Neural-network predictions for possibly hypothetical materials (not simulated directly).

formula	space group	method	remark	result
Mg2Rh	Pnma	ML-DFT (r2SCAN)	-	plasma frequency 4.5 eV
a-SiO2/a-HfO2 (oxide layer: 75% V + 25% Ra)	-	ML-DFT (r2SCAN)	a learned potential made the glass; this method failed a lab check; the HfO2 is largely crystalline	threshold shift -0.60 V
KMnMoO4F	Pna21	ML-DFT (r2SCAN)	-	hole mass 17 m_e
Ni3Ga7	P4/m	ML-DFT (r2SCAN)	-	bulk modulus 118 GPa